Surrogate-model predictions

{"compound": "bulk 2H-WSe2", "system": "nickel at a tungsten site beside iron substituting for tungsten", "method": "ML-predicted HSE06", "energy released by the reaction Fe_W(0) + Ni_W(-2) → Fe_W–Ni_W(-2) [eV]": -0.02}
{"compound": "hafnon, HfSiO4", "system": "Be on Hf's site next to Y on Si's site", "method": "surrogate HSE06", "remark": "shallow levels aren't counted", "location of ε(0/-1) above the valence band edge [eV]": 1.3}